Machine-learning estimates, not calculations

1. I4/mmm Gd2BiO2(001) on I-4 Cu2ZnSnS4(100): ML-estimated r²SCAN+rVV10 (remark: this method failed a lab check: work of separation) ideal work of separation (W_sep) 2.94 J/m²
2. Fm-3m ThO2(111) grown on I-42d CaGeN2(110): ML-estimated r²SCAN+rVV10 ideal work of separation (W_sep) 1.23 J/m²
3. P63/mmc Lu(10-10) on P-3m1 CaMg2As2(0001): ML-estimated r²SCAN+rVV10 (remark: this method failed a lab check: work of separation) ideal work of separation (W_sep) 1.66 J/m²
4. F-43m GaSb(110) grown on Pnma SrH2(011): ML-estimated r²SCAN+rVV10 ideal work of separation (W_sep) 1.01 J/m²
5. F-43m NbRuSb(100) grown on Fm-3m SrSe(100): ML-estimated r²SCAN+rVV10 ideal work of separation (W_sep) 1.26 J/m²
6. P-3m1 MgBr2(0001) on Pna21 MgGeN2(100): ML-estimated r²SCAN+rVV10 ideal work of separation (W_sep) 0.35 J/m²
7. P4/mbm V3B2(110) grown on Im-3m Nb(110): ML-estimated r²SCAN+rVV10 ideal work of separation (W_sep) 5.76 J/m²
8. R-3m B6O(0001) grown on I4/mmm BaO2(001): ML-estimated r²SCAN+rVV10 ideal work of separation (W_sep) 2.43 J/m²
9. Cmcm ScGe(001) grown on Fm-3m Au(110): ML-estimated r²SCAN+rVV10 ideal work of separation (W_sep) 2.52 J/m²
10. Cmcm YSi(001) grown on I4/mmm Ba2ZnN2(001): ML-estimated r²SCAN+rVV10 (remark: this method failed a lab check: work of separation) ideal work of separation (W_sep) 1.31 J/m²
11. C2/c CaAl4O7(110) on P-3m1 CaI2(0001): ML-estimated r²SCAN+rVV10 ideal work of separation (W_sep) 0.27 J/m²
12. Fm-3m Pd(100) grown on P2_1/c Ca3WO6(010): ML-estimated r²SCAN+rVV10 (remark: this method failed a lab check: work of separation) ideal work of separation (W_sep) 1.46 J/m²
13. Im-3m W(111) grown on Pm-3m VTc(111): ML-estimated r²SCAN+rVV10 ideal work of separation (W_sep) 8.28 J/m²
14. P2_1/m NbSe3(001) grown on Fm-3m NaF(100): ML-estimated r²SCAN+rVV10 (remark: this method failed a lab check: work of separation) ideal work of separation (W_sep) 0.26 J/m²
15. Pm-3m MgAu(111) grown on R-3m KHoS2(0001): ML-estimated r²SCAN+rVV10 (remark: this method failed a lab check: work of separation) ideal work of separation (W_sep) 0.39 J/m²
16. I4/mcm Mo5Si3(101) grown on P4_2/mnm MgF2(101): ML-estimated r²SCAN+rVV10 (remark: this method failed a lab check: work of separation) ideal work of separation (W_sep) 0.99 J/m²
17. P6222 TaGe2(10-10) on R-3c AlF3(10-14): ML-estimated r²SCAN+rVV10 (remark: this method failed a lab check: work of separation) ideal work of separation (W_sep) 1.1 J/m²
18. I4_1/amd YSi2(001) grown on Pm-3m NbRh3(111): ML-estimated r²SCAN+rVV10 ideal work of separation (W_sep) 4.02 J/m²
19. RuAl(110) on Y2SiO5(001) (X2 oxyorthosilicate structure): ML-estimated r²SCAN+rVV10 (remark: this method failed a lab check: a work of adhesion's change between two substrates) separation work 1.15 J/m²
20. Pmmn Ag3Sn(001) grown on I-4 Ti3Ge(110): ML-estimated r²SCAN+rVV10 ideal work of separation (W_sep) 2.3 J/m²
21. Pm-3m CuAu3(111) grown on P-3m1 Sc2C(0001): ML-estimated r²SCAN+rVV10 ideal work of separation (W_sep) 3.48 J/m²
22. Pnma Co2Si(100) grown on P3_121 GeO2(01-11): ML-estimated r²SCAN+rVV10 (remark: this method failed a lab check: work of separation) ideal work of separation (W_sep) 2.55 J/m²
23. Fm-3m NiSi2(111) on P63mc ZnS(0001)B: ML-estimated r²SCAN+rVV10 (remark: this method failed a lab check: work of separation) ideal work of separation (W_sep) 1.06 J/m²
24. Pm-3n V3Ge(100) on P4/mcc NbTe4(100): ML-estimated r²SCAN+rVV10 ideal work of separation (W_sep) 2.29 J/m²